The following values are all machine-learning estimates of the named functional's results, rather than calculations or measurements. Some random noise has been added.

Estimated pair stabilization energy (energy saved by combining two neutral defects into a neutral complex) for Cu at a site normally held by Si as a nearest neighbour of a single H interstitial in SiGe, ordered as zinc blende (the real alloy is random) (ML-estimated HSE06): 1.7 eV.
The pair binding energy that ML-estimated HSE06 assigns to a complex of an extra Cr atom between lattice sites and Zn on the Si sublattice at nearest-neighbour separation in Si (Fd-3m) (remark: all defects neutral) is 2.3 eV.
For the binding energy of the 1NN complex of a single Ag interstitial with the Cr_i defect in silicon (remark: all defects neutral), ML-estimated HSE06 yields 0.7 eV.
Going by ML-estimated HSE06, the interstitial binding energy (relative to the existing neutral cluster and a distant neutral interstitial, positive if bound) for a dopant-vacancy complex of composition Ga3V in Si after capturing interstitial C should be 4.33 eV.
